In place of calculations or measurements, all entries below give a machine-learned model's estimate of what the named method would yield. Some random noise has been added.

Using ML-predicted HSE06, we find that the pair binding energy (neutral pair from neutral constituents, > 0 is attractive) for a vacancy of Si next to Sc on Ge's site in zinc-blende SiGe (F-43m, an ordered alloy) is 3.1 eV.
Based on ML-predicted HSE06, the binding energy E_b for neutral pair from neutral constituents (isolated defects minus complex) for W_{Ge}-La_{Ge} in zincblende Si0.5Ge0.5 (No. 216, chemically ordered alloy) is estimated at 1.3 eV.
The ML-predicted HSE06 result for the complex binding energy (neutral pair from neutral constituents, > 0 is attractive) of Fe on Si's site next to interstitial Nb in zinc-blende SiGe (F-43m, an ordered alloy) is 2.7 eV.
Our ML-predicted HSE06 estimate of the association energy (neutral pair from neutral constituents, energy cost of separating the pair) for a Hf-for-Si substitution next to a B-for-Ge substitution in zinc-blende Si0.5Ge0.5 (F-43m, an ordered alloy) is about 0.9 eV.
Method: ML-predicted HSE06; property: complex binding energy (neutral defects, positive = bound); structure: Co on Ge's site next to Sb on Ge's site in zinc-blende SiGe (F-43m, an ordered alloy); value: 1.6 eV.
When the complex formed when the Ag_i defect joins a dopant-vacancy complex of composition SnV in α-Ge is treated with ML-predicted HSE06, the neutral-interstitial binding energy is 2.9 eV.
Evaluating the E_bind for neutral defects (positive if bound) for a nearest-neighbor Ge_Si–Be_Si pair in diamond cubic silicon with ML-predicted HSE06 gives 0.4 eV.
This section concerns a single hydrogen interstitial added to the vacancy-centred Se2V cluster in Si, whose neutral-interstitial binding energy in ML-predicted HSE06 is about 2.40 eV.
